The following values are all machine-learning estimates of the named functional's results, rather than calculations or measurements. Some random noise has been added.

If you need the pairing energy (neutral defects, positive if bound) for an Au–Zr defect pair (Au_Si–Zr_Si) in zinc-blende GeSi (alloy in an ordered configuration), ML-estimated DFT-HSE06 gives 0.98 eV.
For Zn_{Si}-Ag_{Ge} in zinc-blende SiGe (F4̄3m, No. 216, an ordered alloy), the ML-estimated DFT-HSE06 binding energy (positive if they attract) (between neutral defects) is 0.9 eV.
For reference, the ML-estimated DFT-HSE06 association energy (neutral defects, positive = bound) for Ba$_{\mathrm{Si}}$–Ba$_{\mathrm{Si}}$ in zincblende Si$_{0.5}$Ge$_{0.5}$ (long-range-ordered alloy) is 1.8 eV.
Within ML-estimated DFT-HSE06, the binding energy (positive if they attract) (between neutral defects) for Bi on Si's site next to Cl on Si's site in diamond cubic Si (Fd-3m) comes to 1.14 eV.
For a system consisting of the complex formed when a single Ti interstitial joins the N4V cluster in diamond-cubic Ge (Fd-3m, No. 227) (remark: all defects neutral), the ML-estimated DFT-HSE06 interstitial-to-cluster binding energy is 2.6 eV.
Applied to iron on a lattice site adjacent to bromine on a lattice site in Ge, ML-estimated DFT-HSE06 gives the binding energy of the complex (neutral pair from neutral constituents, energy released on pairing) as 1.85 eV.
Within ML-estimated DFT-HSE06, the neutral-interstitial binding energy for diamond-cubic Ge containing one Ru atom in an interstitial position attached to the vacancy-centred Bi4V cluster comes to about 0.6 eV.
Evaluating the full dissociation energy (cost of separating the cluster into a vacancy and individual dopants, all neutral) for a dopant-vacancy complex of composition GaC3V in diamond cubic Si (Fd-3m) with ML-estimated DFT-HSE06 gives about 2.9 eV.
